| Formula | Symmetry | Method | Elastic anisotropy index Aᵁ |
|---|---|---|---|
| SrZn2Mg3 | P4/mmm | ML-r2SCAN meta-GGA | 2.35 |
| SrPO3F | P21/c | ML-r2SCAN+rVV10 | 0.64 |
| SrPdIn6 | P4/mmm | ML-r2SCAN meta-GGA | 0.119 |
| Sn8P3Te3Se | R-3m | ML-r2SCAN+rVV10 | 1.47 |
| Cs3Ba8Np2Ag9S18 | P-1 | ML-r2SCAN+rVV10 | 0.41 |
| Nb2V3Ru | R-3m | ML-r2SCAN meta-GGA | 0.073 |
| Nb5Sn2As | I4/mcm | ML-r2SCAN meta-GGA | 0.133 |
| MgBeTe2 | R3m | ML-r2SCAN+rVV10 | 0.70 |
| HfO(SO4) | C2/c | ML-r2SCAN meta-GGA | 4.7 |
| CaHo2TeO6 | C2/c | ML-r2SCAN meta-GGA | 0.91 |
| Ag3Zn2Te | P4/mmm | ML-r2SCAN meta-GGA | 3.4 |
| CuMgCoO4 | Imma | ML-r2SCAN+U | 0.67 |
| Cu3GaCr8Se16 | R3m | ML-r2SCAN meta-GGA | 0.097 |
| Ba2GdWO6 | C2/m | ML-r2SCAN+U | 0.79 |
| Pd5Al | Cmmm | ML-r2SCAN meta-GGA | 2.02 |
| Fe4Sn4MoIr3Pt2 | Pm | ML-r2SCAN meta-GGA | 0.74 |
| Pd19Tl5 | P4/mmm | ML-r2SCAN meta-GGA | 1.23 |
| ZrNiBi | P-62c | ML-r2SCAN meta-GGA | 0.189 |
| La8SeBi3Te4 | R-3m | ML-r2SCAN+rVV10 | 2.44 |
| BaPtZnSn2 | Imm2 | ML-r2SCAN meta-GGA | 0.189 |
| MnFe6Ni | R-3m | ML-r2SCAN meta-GGA | 1.08 |
| CaYMn2O6 | Pmn2_1 | ML-r2SCAN+U | 0.209 |
| ZrMn3Al5InCo | P4mm | ML-r2SCAN meta-GGA | 0.35 |
| NiIr2O5 | Cmcm | ML-r2SCAN+U | 1.20 |
| Mn(PO3)(O2) | P1 | ML-r2SCAN+U+rVV10 | 2.17 |
| InNi2Pd6 | Fmmm | ML-r2SCAN meta-GGA | 1.22 |
| SrRhGa2 | Cmcm | ML-r2SCAN meta-GGA | 1.20 |
| La2IrCo2 | C2/m | ML-r2SCAN meta-GGA | 1.17 |
| AlRuIrSb | F-43m | ML-r2SCAN meta-GGA | 0.53 |
| Y6BeCu5 | Cmmm | ML-r2SCAN meta-GGA | 0.034 |
| CuY3Zn8 | Cm | ML-r2SCAN meta-GGA | 0.37 |
| Y2AuBi | P4/mmm | ML-r2SCAN meta-GGA | 0.71 |